Learned estimates of DFT results for known or invented materials:

When CoGa16InEr4 (space group P-3, #147) is calculated with ML-r²SCAN, the formation energy from the elements is -0.39 eV atom⁻¹. When TeS (space group Pbcn, #60) is calculated with ML-r²SCAN+rVV10, the formation energy from the elements is 0.09 eV atom⁻¹. We ran ML-r²SCAN on Nd2CuO4 (neodymium cuprate) (space group Cmce, #64) and found that its formation energy from the elements is -2.83 eV atom⁻¹. When La2SbAs (space group P4/mmm) is calculated with ML-r²SCAN+rVV10, the formation energy from the elements is -1.64 eV atom⁻¹. When BiNiAl2YK2S8 (space group P-1, #2) is calculated with ML-HSE, the formation energy from the elements is -1.28 eV atom⁻¹. When LiPd2Zr6 (space group I4/mmm, #139) is calculated with ML-r²SCAN, the formation energy from the elements is -0.29 eV atom⁻¹. When MoHfO4 (space group C2/m, #12) is calculated with ML-r²SCAN, the formation energy from the elements is -2.88 eV atom⁻¹. We ran ML-r²SCAN on CoNbTiCa5O11 (space group Aea2, #41) and found that its formation energy from the elements is -3.04 eV atom⁻¹. When InCoLa4 (space group P-1, #2) is calculated with ML-r²SCAN, the formation energy from the elements is -0.22 eV atom⁻¹. When HgAg4P12 (space group P21/c, #14) is calculated with ML-SCAN, the formation energy from the elements is -0.02 eV atom⁻¹. We ran ML-r²SCAN on ordered Hf0.75Ti0.25Zn3Pd (space group Cmm2, #35) and found that its formation energy from the elements is -0.39 eV atom⁻¹. We ran ML-r²SCAN+rVV10 on SnInRbTe4 (space group P4/nbm, #125) and found that its formation energy from the elements is -0.60 eV atom⁻¹.